Surrogate-model predictions

* wurtzite beryllium oxide, interstitial Ge (Ge<sub>i</sub>) diffusion, q = +2: surrogate DFT-r2SCAN migration barrier 1.38 eV
* 4H-silicon carbide, vanadium-for-Si substitution paired with a Fe interstitial defect: ML-DFT-HSE06 (remark: shallow levels aren't counted) acceptor level (0/−) above E<sub>v</sub> 2.71 eV
* SiO2 (P3221), Ga migration by the interstitial mechanism, α-quartz, charge +3: ML-predicted DFT-r2SCAN migration barrier 0.2 eV
* ZnSe (F-43m), Br migration by the interstitial mechanism, zinc-blende, charge +3: estimated DFT-r2SCAN migration barrier 1 eV
* monoclinic zirconia (P2<sub>1</sub>/c, no. 14), W-for-Zr substitution paired with a F interstitial defect: estimated DFT-HSE06 (remark: shallow levels aren't counted) double acceptor level (−/2−) above E<sub>v</sub> 4.93 eV
* silicon (Si), substitutional Fe paired with a C interstitial defect: surrogate DFT-HSE06 E<sub>b</sub> (Fe<sub>Si</sub><sup>×</sup> + C<sub>i</sub><sup>×</sup> ⇌ (Fe<sub>Si</sub>-C<sub>i</sub>)<sup>×</sup>, energy cost of separating the pair) 1.19 eV
* gallium nitride (GaN), S-for-N substitution paired with a Cu interstitial defect: ML-estimated DFT-HSE06 E<sub>b</sub> (Fermi energy at mid-gap, energy cost of separating the pair) -0.35 eV
* β-Ga2O3 (C2/m), Sn on Ga's site next to interstitial F: estimated DFT-HSE06 E<sub>b</sub> (Sn<sub>Ga</sub><sup>•</sup> + F<sub>i</sub><sup>×</sup> ⇌ (Sn<sub>Ga</sub>-F<sub>i</sub>)<sup>•</sup>, energy cost of separating the pair) 0.02 eV
* hexagonal lanthanum oxide, vacancy-assisted diffusion of substitutional C on O sites, q = +2: estimated DFT-r2SCAN migration barrier 0.98 eV
* orthorhombic hafnium oxide (HfO<sub>2</sub>) (Pca2<sub>1</sub>, no. 29), W-for-Hf substitution paired with interstitial O: ML-predicted DFT-HSE06 (remark: shallow levels aren't counted) transition level (6−/8−) below E<sub>c</sub> 0.25 eV
* θ-alumina, interstitial Sc (Sc<sub>i</sub>) diffusion, q = +1: ML-predicted DFT-HSE06 migration barrier 0.96 eV
* hafnon (hafnium silicate), C-for-Hf substitution paired with a missing O atom: ML-DFT-HSE06 (remark: shallow levels aren't counted) transition level (2+/0) above E<sub>v</sub> 3.58 eV
* orthorhombic yttrium fluoride, interstitial As (As<sub>i</sub>) diffusion, q = -1: ML-predicted DFT-r2SCAN migration barrier 0.58 eV
* CuAu-I ordered InGaAs<sub>2</sub>, Al-for-In substitution paired with an Al-for-In substitution, atomically ordered alloy: estimated DFT-HSE06 E<sub>b</sub> (Al<sub>In</sub><sup>×</sup> + Al<sub>In</sub><sup>×</sup> ⇌ (Al<sub>In</sub>-Al<sub>In</sub>)<sup>×</sup>, energy cost of separating the pair) -0.11 eV
* beta-Si3N4 (P63/m), C on Si's site next to interstitial Na: surrogate DFT-HSE06 (remark: shallow levels aren't counted) donor level (+/0) above E<sub>v</sub> 3.05 eV
* wurtzite AlN (P63mc), C on Al's site next to Hf on Al's site: surrogate DFT-HSE06 (remark: shallow levels aren't counted) donor level (+/0) above E<sub>v</sub> 3.3 eV